Properties predicted by machine learning for possibly hypothetical materials.

Task: estimate the ML-hybrid DFT (HSE06) result for Al on the C site (Al_{C}) in monoclinic C3O3N2 [Cm] (remark: further charges may be stable).
Answer: transition level ε(0/-1) measured from the VBM 1.9 eV

Q: What does ML-r²SCAN+rVV10 give for cubic InSbTe2S2 [P213] (remark: without LO-TO splitting)?
A: The highest optical phonon frequency at Γ is 305 cm-1.

Task: estimate the ML-r²SCAN with HSE06 band edges result for YS on a GaN(10-10) substrate (remark: this method failed a lab check).
Answer: φBn 0.8 eV

Q: What does ML-DFT (r2SCAN) give for a neutral missing N atom (v_{N}) in monoclinic Sc3Hf2N4 [C2/m] (μ_N at the N-rich limit)?
A: The formation enthalpy is 4.5 eV.

Task: estimate the ML-r²SCAN with HSE06 band edges result for Ti2Ga3 on a GaN(0001) substrate (remark: this method failed a lab check).
Answer: φBn 0.4 eV

Q: What does ML-DFT (r2SCAN) give for monoclinic Sr4RhNbO8 [C2/m]?
A: The E_f is -2.8 eV/atom.

Task: estimate the ML-hybrid DFT (HSE06) result for orthorhombic SrGeAs [Pnma].
Answer: predicted band gap 0.0 eV

Q: What does ML-DFT (r2SCAN) give for tetragonal ZnHf3Co4 [P4/mmm]?
A: The intraband plasma frequency is 3.6 eV.